Machine-learning estimates, not calculations

Formula  Symmetry  Case  Theory  Remark  Result
rutile SnO2  P42/mnm  Ba on Sn's site next to Ge on Sn's site  ML-HSE06  shallow levels aren't counted  thermodynamic +1/0 level above the valence band 0.58 eV
4H-SiC  -  As_Si substitutional defect with Al occupying one C site as its nearest neighbour  ML-HSE06  -  neutral binding energy 3 eV
bulk 2H-MoS2  -  nearest-neighbour configuration of F occupying one S site and one Nb atom in place of a host Mo atom  ML-predicted HSE06  -  binding energy at E_F = the valence band's top 0.79 eV
Hf0.5Zr0.5O2 in hafnia's polar orthorhombic form, with Hf and Zr in alternate (001) planes  -  substitutional As on the Hf site directly beside Re substituting for Hf  surrogate HSE06  shallow levels aren't counted  energy of the +3/+2 transition above the valence band top 2.62 eV
tetragonal GeO2  -  Hf at a Ge site next to a Mg atom occupying a Ge site  ML-predicted HSE06  -  pair binding energy at total charge -1 0.27 eV
Si  Fd-3m  vanadium migration by the interstitial mechanism, diamond-cubic, charge -1  ML-estimated HSE06  -  migration barrier 1.35 eV
monoclinic HfO2  P21/c  C on O's site next to interstitial vanadium (V, which isn't a vacancy)  surrogate DFT-HSE06  shallow levels aren't counted  (0/-) acceptor level below the conduction band 1.81 eV
wurtzite AlN  -  V_Al defect with As at a site normally held by N as its nearest neighbour  estimated HSE06  shallow levels aren't counted  ε(+2/+1) referenced to the valence band edge 1.46 eV
BAs  -  Sr_B-V_B pair with charge -4, zinc-blende  estimated r2SCAN  -  migration barrier 3.92 eV
AlAs  F-43m  Sn migration by the interstitial mechanism, zinc-blende, charge 0  ML-predicted r2SCAN  -  migration barrier 0.95 eV
zinc-blende SiGe  F-43m  single Pd atom replacing Ge paired with Al at a site normally held by Ge at nearest-neighbour distance, an ordered alloy  ML-estimated HSE06  shallow levels aren't counted  ε(0/-1) − E_V 0.33 eV
θ-Al2O3  -  P on Al's site next to a vacancy of O  ML-estimated HSE06  -  binding energy of the pair in charge state -2 1.79 eV
β-Ga2O3  -  Ca_Ga substitution paired with Si in place of one Ga atom  estimated HSE06  -  pair binding energy for a Fermi level at mid-gap 0.56 eV
alpha-quartz SiO2  -  Hf substituting for Si paired with S on the O site  ML-estimated HSE06  -  neutral-state association energy 0.08 eV
ZnO  P63mc  vacancy-mediated gallium diffusion, wurtzite, on O's site, paired with a vacancy of O, charge -1  ML-estimated r2SCAN  -  diffusion barrier 2.57 eV
monoclinic ZrO2  -  nearest-neighbor pair of Se replacing an O atom and C in place of one O atom  surrogate HSE06  -  reaction energy gain for C_O(+1) + Se_O(0) → C_O–Se_O(+1) 1.24 eV
ZnS  F-43m  interstitial Ge [0], zinc-blende  estimated r2SCAN  -  kinetic barrier to long-range diffusion 0.71 eV
zinc-blende GaAs  F-43m  Si on As's site next to interstitial Cr  ML-HSE06  -  binding energy when E_F lies at mid-gap 0.56 eV
bulk hexagonal BN  -  1NN complex of a single Mo atom replacing B with Fe at an interstitial site  ML-estimated HSE06  -  E_B (neutral) 2 eV
cuprite Cu2O  -  Na on Cu's site next to Nb on Cu's site  ML-estimated HSE06  -  binding energy of the neutral pair 0.16 eV
CoSi2  Fm-3m  Se substituting Si and migrating via a Si vacancy, fluorite-type  surrogate r2SCAN  -  rate-limiting migration barrier 2.17 eV
sinoite (Si2N2O)  -  Se in place of one O atom beside a Ca_Si substitution  ML-predicted HSE06  -  reaction energy gain for Ca_Si(0) + Se_O(0) → Ca_Si–Se_O(0) 2.54 eV
wurtzite GaN  -  nearest-neighbor pair of interstitial Co and a V_N vacancy  estimated HSE06  shallow levels aren't counted  +3/+2 thermodynamic level (from VBM) 0.65 eV
bixbyite In2O3  -  nearest-neighbour configuration of Be substituting for In and Mg substituting for In  ML-estimated HSE06  -  stabilization energy of the pair in Be_In(+1) + Mg_In(0) → Be_In–Mg_In(+1) 0.92 eV
LaAlO3  R-3c  As interstitial, q = +3, rhombohedral  ML-estimated HSE06  -  migration barrier 1.99 eV
In0.5Ga0.5As, with In and Ga in alternate (001) planes (the real alloy is mostly random)  -  0 state of Mn interstitial  surrogate r2SCAN  -  energy barrier for diffusion (excluding formation) 0.4 eV
β-Si3N4  -  Nb on the Si site next to a missing Si atom  estimated HSE06  shallow levels aren't counted  -3/-4 level below the conduction band minimum 0.82 eV
cubic Y2O3  Ia-3  B in place of one Y atom next to a Cl_i interstitial  surrogate HSE06  -  Fermi-level-dependent binding energy at mid-gap 1.02 eV
CaF2  Fm-3m  Ge migration by the vacancy mechanism, fluorite-type, on Ca's site, paired with a vacancy of Ca, charge 0  surrogate HSE06  -  energy barrier for diffusion (excluding formation) 1.99 eV
hexagonal La2O3  -  complex of F on the O sublattice and P substituting for La at nearest-neighbour separation  surrogate HSE06  -  binding energy (positive if they attract) (F_O(+1) + P_La(0) → F_O–P_La(+1)) 0.38 eV
anatase TiO2  I41/amd  one Li atom in place of a host Ti atom immediately neighbouring a single O vacancy  surrogate HSE06  shallow levels aren't counted  position of the +2/+1 level above the VBM 1.14 eV
HfSiO4  I41/amd  O-site C with an adjacent O vacancy in the +2 charge state, zircon-type  ML-estimated HSE06  -  migration energy 2.32 eV